Estimates from a network trained on simulations for materials that may not exist.

YIrZn11 [C2/m] | ML-r2SCAN meta-GGA | plasma energy: 4.49 eV
Cu2NiAl8 [C2/m] | ML-r2SCAN meta-GGA | plasma energy: 5.66 eV
Al2Ga5 [C2/c] | ML-r2SCAN meta-GGA | plasma energy: 8.67 eV
ordered BaLi3Ga0.5Al0.5 [R-3m] | ML-r2SCAN meta-GGA | plasma energy: 1.95 eV
Sc2GaFe2B2Rh5 [P4/nmm] | ML-r2SCAN meta-GGA | plasma energy: 2.34 eV
TiGe3 [P2_1/m] | ML-r2SCAN meta-GGA | plasma energy: 2.84 eV
BiBa4S5 [I4/m] | ML-r2SCAN+rVV10 | plasma energy: 1.78 eV
RhNi2InZn5Mg3 [P4/mbm] | ML-r2SCAN meta-GGA | plasma energy: 4.85 eV
Ba5Ti3Pd2W6N15 [P-31m] | ML-r2SCAN meta-GGA | plasma energy: 2.19 eV
Ta4WRu3 [I4/mmm] | ML-r2SCAN meta-GGA | plasma energy: 4.05 eV
IrTi2B3 [P-3m1] | ML-r2SCAN meta-GGA | plasma energy: 3.12 eV
ordered Zr1.5Ti0.5CSb [P3m1] | ML-r2SCAN meta-GGA | plasma energy: 4.72 eV
GaAg5Ni6 [P-1] | ML-r2SCAN meta-GGA | plasma energy: 4.52 eV
Ti4AgN2O [P-6m2] | ML-r2SCAN meta-GGA | plasma energy: 3.23 eV
Y3Ba2Si5Ge [P-6m2] | ML-r2SCAN meta-GGA | plasma energy: 2.51 eV
MgSiHgGeSb4 [Immm] | ML-r2SCAN+rVV10 | plasma energy: 2.02 eV
SrMgPt2Ga [I-4m2] | ML-r2SCAN meta-GGA | plasma energy: 5.25 eV
CuFeSb4 [P2/m] | ML-r2SCAN meta-GGA | plasma energy: 3.23 eV
Ca2LiSi3 [Pnnm] | ML-r2SCAN meta-GGA | plasma energy: 2.32 eV
Au2IrLa6 [P2_1/c] | ML-r2SCAN meta-GGA | plasma energy: 1.79 eV
YBa2Zn9 [R-3m] | ML-r2SCAN meta-GGA | plasma energy: 3.99 eV
Cu5Si5Pt7 [C2/m] | ML-r2SCAN meta-GGA | plasma energy: 4.04 eV
Zn11FeSc [C2/m] | ML-r2SCAN meta-GGA | plasma energy: 3.14 eV
Ti4CuZn5 [P4/mmm] | ML-r2SCAN meta-GGA | plasma energy: 3.82 eV